At the ML-DFT-r2SCAN level, a stack with a mixed oxide of magnesium (50%) and vanadium (50%) between amorphous SiO₂ and amorphous HfO₂ (remark: a learned potential made the glass; this method failed a lab check; the HfO2 is largely crystalline) shows a threshold shift of -0.202 V.

At the ML-r2SCAN+rVV10 level, melt-quenched amorphous C₇₁H₁₃Al₉N₇ (ρ = 2.600 g/cm³) (remark: a learned potential made the glass) shows a formation energy of 0.25 eV/atom.

At the ML-r2SCAN+rVV10 level, K₄As₉Se₉ [Pc, No. 7] shows a formation energy of -0.51 eV/atom.

At the ML-r2SCAN, quasi-harmonic to first order level, MnGe [I-43m, No. 217] shows a mean linear thermal expansion at 300 K by r2SCAN of 22.9 10⁻⁶/K.

According to ML-DFT-HSE06, NaYZn₂F₈ [I422, No. 97] has a predicted band gap of 7.16 eV.

At the ML-DFT-r2SCAN level, BeSnF₄ [Pnma, No. 62] (remark: without LO-TO splitting) shows a highest zone-center phonon of 889 cm-1.

According to ML-r2SCAN+rVV10 with HSE06 band edges, monolayer MoSSe (Se side down) on Td-MoTe2 (remark: this method failed a lab check) has an electron barrier of 1.07 eV.

According to ML-r2SCAN with HSE06 band edges, Al on Mg's site in Mg4Ti2MnN6 [P1] (in the growth that favours it most) (remark: further charges may be stable) has a formation energy with Fermi level in mid gap of 0.25 eV.